Output of a DFT surrogate for real and hypothetical materials:

ML-r2SCAN gives Cu₃InZn₆Ba₂O₁₄ in C2/c, monoclinic a hole eff. mass of 4.2 m₀.